| Formula | Symmetry | Theory | Remark | Result |
|---|---|---|---|---|
| Li3Cr2SbO6 | C2/m | ML-r2SCAN+U | without LO-TO splitting | ω_max(Γ) 639 1/cm |
| K0.5Na0.5NbO3/Ba0.5Sr0.5Zr0.25Sn0.75O3 on SrTiO3(001) | - | an ML model of a dielectric-dependent hybrid + spin-orbit coupling | this method failed a lab check | conduction band offset (Ba0.5Sr0.5Zr0.25Sn0.75O3 relative to K0.5Na0.5NbO3) 1.93 eV |